These calculated values have been blurred a little, so none is exact.

The approximate DFT-r2SCAN value of the migration barrier within the (0 0 1) plane for Ga_i migration in hexagonal SiC (P6_3mc, 4H, +1 charge state) is 1.60 eV.
Entry for Au_i migration in orthorhombic YF3 (Pnma, orthorhombic, +3 charge state): approximate DFT-r2SCAN migration barrier for 3D percolation = 1.3 eV.
The approximate DFT-r2SCAN migration barrier within the (-1 0 2) plane for In_i migration in monoclinic ZrO2 (P2_1/c, monoclinic, +3 charge state) is about 2.00 eV.
[approximate DFT-HSE06] The energy barrier for migration along [0 1 0] for W_i migration in orthorhombic YF3 (Pnma, orthorhombic, +2 charge state, unpaired electrons: 2) is about 1.6 eV.
The value we adopt for the approximate DFT-r2SCAN migration barrier for 3D percolation of Al migration by the vacancy mechanism in C (Fd-3m, diamond-cubic, on C's site, paired with a vacancy of C, charge -2, unpaired electrons: 1) (remark: The r2SCAN search in the smaller supercell gave a path whose top lies 0.2 eV above this path's highest saddle in that same cell) is about 6.95 eV.
The short answer is that the approximate DFT-r2SCAN migration barrier within the (0 0 1) plane for interstitial vanadium diffusion in trigonal La2O3 (P-3m1, hexagonal, +5 charge state) (remark: The lowest form's or the saddle's largest moves, in the smaller cell and then in HSE06, add up to over 0.8 Å, so HSE06's value is less sure) is 1.3 eV.
In the approximate DFT-HSE06 description of vacancy-assisted diffusion of substitutional sulfur on oxygen sites in rhombohedral Al2O3 (R-3c, corundum, neutral) (remark: At the highest saddle the closed shell isn't the lowest electronic state), the migration barrier within the (0 0 1) plane is 5.50 eV.
Q: What is the approximate DFT-HSE06 migration barrier within the (0 0 1) plane for vacancy-assisted diffusion of substitutional fluorine on nitrogen sites in GaN (+3 charge state) (remark: The guest and the vacancy have formal charges of one sign, so they may repel, and be kept together only by the definition)? A: 3.48 eV.
Approximate DFT-r2SCAN puts the energy barrier for migration along [0 0 1] for B_i migration in tetragonal TiO2 (P4_2/mnm, rutile, +3 charge state) at about 1.55 eV.
Checked the approximate DFT-r2SCAN energy barrier for migration along [0 0 1] for H migration by the interstitial mechanism in SiO2 (P3221, α-quartz, charge +1) and got about 0.66 eV.
We consider Co_i migration in cubic Y2O3 (Ia-3, bixbyite, +1 charge state, unpaired electrons: 2), for which the approximate DFT-r2SCAN migration barrier for 3D percolation is about 0.49 eV.
The approximate DFT-HSE06 result for the migration barrier within the (0 0 1) plane of Co migration by the interstitial mechanism in MoS2 (P63/mmc, bulk 2H, charge +1, unpaired electrons: 2) is 0.63 eV.
According to approximate DFT-r2SCAN, the energy barrier for migration along [0 0 1] for Al migration by the interstitial mechanism in HfO2 (Pca21, polar orthorhombic, charge +3) (remark: 1 of the search's elastic bands or relaxations gave no result, which could hide a lower path) equals about 2.56 eV.
With exchange and correlation described by approximate DFT-r2SCAN, the energy barrier for migration along [0 1 0] for Br_i migration in monoclinic ZnGaInO4 (P2/m, ordered crystalline, -1 charge state) (remark: r2SCAN's barrier changed by -0.40 eV from the smaller supercell to the larger, so it may not be converged in the cell's size; In r2SCAN another form that isn't compact lies up to 0.2 eV below the one that the barrier counts from) is 0.91 eV.
The predicted migration barrier for 3D percolation for Pt migration by the vacancy mechanism in W (Im-3m, bcc, on W's site, paired with a vacancy of W), using approximate DFT-r2SCAN, is 2.34 eV.
